ML-r2SCAN meta-GGA predicts that the PbPtSe(100) surface in P2_13, no. 198 has a workfunction of 4.48 eV.

ML-DFT (PBEsol) gives CoIr in P4/mmm, no. 123 an electrical resistivity at 300 K of 11.4 micro-ohm cm.

ML-r²SCAN+rVV10 predicts that Pb7ZrTe8 in Fm-3m, no. 225 has a bulk modulus B0 of 45.9 GPa.

ML-r²SCAN+rVV10 predicts that monolayer SnSe on Ni(111) has a rigid work of separation of 1.70 J/m2.

ML-r2SCAN meta-GGA predicts that the Tl2Zr3Se6(001) surface in C2/m, no. 12 has a workfunction of 2.59 eV.

ML-RPBE predicts that the PdHf(011) surface in Pnma, no. 62 has an oxygen adsorption energy calculated with the RPBE functional of -2.59 eV.

ML-r2SCAN meta-GGA predicts that AuFeHfO4 in R3c, no. 161 has a static relative permittivity of 21.3.

ML-r²SCAN+rVV10 predicts that CrTi3Se6Te2 in Cm has a predicted energy gap of 0.00 eV.

ML-r²SCAN+rVV10 gives KYCdCl6 in P-31c, no. 163 a hole effective mass of 10.2 m_e.

ML-r2SCAN meta-GGA predicts that amorphous Co74B16P10 (remark: a learned potential made the glass; the modulus is about 15% above a fully relaxed glass's) has an E of 175 GPa.

ML-r2SCAN meta-GGA predicts that Ti3Cu3SiNi2W in P4/mmm, no. 123 has a modulus of rigidity of 70 GPa.

ML-r²SCAN+rVV10 predicts that I41/a NbO2(100) on P21/c Ba3As14(010) (remark: this method failed a lab check) has a work of separation of 0.69 J/m2.

ML-r2SCAN meta-GGA predicts that Zr2Ti3Be4CoSi5 in P-6m2, no. 187 has a modulus of rigidity of 118 GPa.

ML-G0W0 with spin-orbit coupling gives BaScIO6 in P312 a predicted energy gap of 5.27 eV.

ML-r2SCAN meta-GGA gives Os2Au6B in Fm-3m, no. 225 an average linear thermal expansivity at T = 300 K of 13.6 ppm/K.

ML-r²SCAN+rVV10 predicts that the (10-2) surface of NaCuAl2Te4 in P21/m has an IP of 4.75 eV.